Estimates, from a fitted model

ML-estimated C_11 [GPa]:
ordered Na<sub>0.5</sub>Cs<sub>0.5</sub>Cl: 38.3
Ga<sub>2</sub>GeW<sub>5</sub>: 418
AgBr<sub>6</sub>Cs<sub>2</sub>Tb: 38.6
Al2.02Pt1.98: 299
F<sub>2</sub>: 6.3
V<sub>0.01</sub>C<sub>0.99</sub>: 964
GaIn2Sb3: 76
cubic Mn<sub>0.49</sub>Ni<sub>0.51</sub> (Fm-3m): 155
Cd2Ge (Fm-3m): 90
Mo<sub>0.5</sub>Ti<sub>0.5</sub>: 257
DyAl3.97In8.03: 86
Re<sub>0.5</sub>Kr<sub>0.5</sub>: 177
Ag<sub>0.9</sub>Au<sub>0.1</sub>: 138
AlNi<sub>2</sub>Pb<sub>3</sub>: 114
Ni<sub>2</sub>Pt<sub>3</sub>: 325
GeTi: 228
Be<sub>0.01</sub>Cu<sub>1.91</sub>O<sub>0.9</sub>N<sub>0.18</sub>: 127
Fe<sub>0.72</sub>Ni<sub>0.28</sub>: 156
Cu<sub>2</sub>GeMn: 120
HO<sub>2</sub>Tl: 122
CeSn<sub>12</sub>Zn<sub>4</sub>: 89
CoCu<sub>2</sub>F<sub>7</sub>K: 99
Mg<sub>3</sub>N<sub>8</sub>O<sub>6</sub>V<sub>6</sub>: 188
NdCo₃BRh: 236
Mo<sub>0.15</sub>Pt<sub>0.85</sub>: 366
tellurium tetrabromide: 14.7
Ga<sub>0.95</sub>Mg<sub>0.05</sub>N: 334
Co<sub>2</sub>La<sub>2</sub>O<sub>12</sub>S<sub>3</sub>Y<sub>6</sub>: 214
O<sub>6</sub>S<sub>2</sub>Zr: 102
NSr<sub>3</sub>: 42.9
Tb2Se0.2S0.8O2: 203
La<sub>2</sub>O<sub>7</sub>Re<sub>2</sub>: 268